Surrogate-model predictions

Formula, Functional, Remark, Result
fcc Ac(111) on a trigonal TiS2(0001) substrate, estimated r²SCAN+rVV10, this method failed a lab check: work of separation, work of separation per unit area 2.24 J m-2
hexagonal MoC(11-20) on a WC-type ZrTe(10-10) substrate, estimated r²SCAN+rVV10, -, work of separation per unit area 1.28 J m-2
hexagonal Ti2AlC(0001) on an orthorhombic PbO(100) substrate, estimated r²SCAN+rVV10, this method failed a lab check: work of separation, work of separation per unit area 1.48 J m-2
cubic V3Sb(100) on a tetragonal Ti5Se4(110) substrate, estimated r²SCAN+rVV10, -, work of separation per unit area 1.77 J m-2
tetragonal ZnSnP2(110) on a cubic ZnSe(110) substrate, estimated r²SCAN+rVV10, -, work of separation per unit area 1.44 J m-2
trigonal Ag2F(10-10) on a cubic SrTe(100) substrate, estimated r²SCAN+rVV10, this method failed a lab check: work of separation, work of separation per unit area 1.2 J m-2
C40 TaGe2(10-10) on a bcc Li(100) substrate, estimated r²SCAN+rVV10, -, work of separation per unit area 2.11 J m-2
tetragonal ZnSiAs2(100) on a tetragonal TmOI(001) substrate, estimated r²SCAN+rVV10, -, work of separation per unit area 0.21 J m-2
interface between Al3Sc(111) and CuAl2-type Ni2B(112), estimated r²SCAN+rVV10, "this method has passed no lab check, and failed one on pairs that react", interface separation energy 3.87 J m-2
Pbam Ti9Se2(010) on P6222 NbGe2(10-10), estimated r²SCAN+rVV10, -, work of separation per unit area 2.62 J m-2
Pm-3m NiAl(110) on P6322 BaAl2O4(0001), estimated r²SCAN+rVV10, this method failed a lab check: work of separation, work of separation per unit area 1.29 J m-2
P6/mmm TaB2(10-11) on R-3m SnSb2Te4(0001), estimated r²SCAN+rVV10, this method failed a lab check: work of separation, work of separation per unit area 0.76 J m-2
interface between Cr(110) and rhenium trioxide-type ReO3(110), estimated r²SCAN+rVV10, "this method has passed no lab check, and failed one on pairs that react", interface separation energy 2.44 J m-2
orthorhombic Nb2C(100) on a cubic BP(100) substrate, estimated r²SCAN+rVV10, this method failed a lab check: work of separation, work of separation per unit area 4.35 J m-2
rock-salt KH(110) on a CaFe2O4-type SrY2O4(001) substrate, estimated r²SCAN+rVV10, -, work of separation per unit area 0.69 J m-2
Pnnm Zr2Se(010) on I4/mmm Pa(110), estimated r²SCAN+rVV10, -, work of separation per unit area 2.84 J m-2